formula	symmetry	method	bulk modulus K [GPa]
V₁₂N₅	Cmcm, #63	ML-DFT (PBEsol)	276